Machine-learning estimates, not calculations

Q: What does surrogate r2SCAN+rVV10 give for P4/mmm CoPt(101) on Pnma YScO3(100) (remark: this method failed a lab check: work of separation)?
A: The separation work is 1.38 J/m^2.

Task: estimate the surrogate r2SCAN+rVV10 result for P63/mmc Ti3AlC2(0001) on Fd-3m LuIr2(111).
Answer: separation work 5.63 J/m^2

Task: estimate the surrogate r2SCAN+rVV10 result for La(111) in contact with Mo-terminated rhombohedral MoB2-type MoB2(0001) (remark: this method has passed no lab check, and failed one on pairs that react).
Answer: ideal work of separation (W_sep) 2.99 J/m^2

Q: What does surrogate r2SCAN+rVV10 give for C2/m CoGe(100) on I4/mmm Ca4Bi2O(001) (remark: this method failed a lab check: work of separation)?
A: The separation work is 1.24 J/m^2.

Q: What does surrogate r2SCAN+rVV10 give for Fm-3m TbAs(100) on Fm-3m CaSe(100) (remark: this method failed a lab check: work of separation)?
A: The separation work is 1.16 J/m^2.

Q: What does surrogate r2SCAN+rVV10 give for Cmcm SrSn(001) on I-42d ZnSnSb2(100) (remark: this method failed a lab check: work of separation)?
A: The separation work is 1.06 J/m^2.

Q: What does surrogate r2SCAN+rVV10 give for Fm-3m Ag(100) on Im-3m Cs(111)?
A: The separation work is 0.69 J/m^2.

Q: What does surrogate r2SCAN+rVV10 give for C2/m CoGe(001) on Pnma BaCeO3(001) (remark: this method failed a lab check: work of separation)?
A: The separation work is 1.73 J/m^2.

Task: estimate the surrogate r2SCAN+rVV10 result for Pm-3m PrHg(111) on R-3m RbSmO2(0001) (remark: this method failed a lab check: work of separation).
Answer: separation work 0.36 J/m^2

Task: estimate the surrogate r2SCAN+rVV10 result for V(110) in contact with rock salt-type VN(001) (remark: this method has passed no lab check, and failed one on pairs that react).
Answer: ideal work of separation (W_sep) 3.96 J/m^2

Task: estimate the surrogate r2SCAN+rVV10 result for Pnma MoGe2(101) on F-43m BN(100) (remark: this method failed a lab check: work of separation).
Answer: separation work 2.49 J/m^2

Q: What does surrogate r2SCAN+rVV10 give for Pm-3m Ni3Si(100) on P63/mmc Zn(0001)?
A: The separation work is 3.73 J/m^2.

Task: estimate the surrogate r2SCAN+rVV10 result for Fm-3m MgO(100) on R-3m CuRhO2(10-11).
Answer: separation work 1.06 J/m^2

Q: What does surrogate r2SCAN+rVV10 give for Pnnm PtGe2(101) on I-42m Cu2CdGeTe4(001) (remark: this method failed a lab check: work of separation)?
A: The separation work is 1.02 J/m^2.

Q: What does surrogate r2SCAN+rVV10 give for Pm-3m PaIr3(110) on Cm ScAl3N4(010) [wurtzite (11-20)] (remark: this method failed a lab check: work of separation)?
A: The separation work is 2.47 J/m^2.

Q: What does surrogate r2SCAN+rVV10 give for I-43m Pd16S7(110) on P63/mmc LiO(11-20) (remark: this method failed a lab check: work of separation)?
A: The separation work is 1.34 J/m^2.

Task: estimate the surrogate r2SCAN+rVV10 result for P-43m Cu3TaS4(110) on P4mm BaTiO3(110).
Answer: separation work 1.03 J/m^2

Q: What does surrogate r2SCAN+rVV10 give for Im-3m K(110) on P4/nmm BiOBr(001) (remark: this method failed a lab check: work of separation)?
A: The separation work is 0.64 J/m^2.

Q: What does surrogate r2SCAN+rVV10 give for I41/amd Mo2N(101) on Pm-3m TmIn3(110)?
A: The separation work is 3.45 J/m^2.

Q: What does surrogate r2SCAN+rVV10 give for Fm-3m Ir(100) on Pnma Sr2Sn(001) (remark: this method failed a lab check: work of separation)?
A: The separation work is 3.23 J/m^2.

Task: estimate the surrogate r2SCAN+rVV10 result for Al(001) in contact with wurtzite-type ZnO(11−20) (remark: this method failed a lab check: a work of adhesion's change between two substrates).
Answer: ideal work of separation (W_sep) 1.88 J/m^2

Task: estimate the surrogate r2SCAN+rVV10 result for Ibam V6Si5(110) on Pm-3m FeNi3(111).
Answer: separation work 4.71 J/m^2

Task: estimate the surrogate r2SCAN+rVV10 result for Hf(0001) on B-ended NbB2(0001) (aluminium diboride structure) (remark: this method has passed no lab check, and failed one on pairs that react).
Answer: ideal work of separation (W_sep) 7.2 J/m^2

Task: estimate the surrogate r2SCAN+rVV10 result for I4/mcm Ta2Ni(110) on F-43m CdS(111)A (remark: this method failed a lab check: work of separation).
Answer: separation work 2.92 J/m^2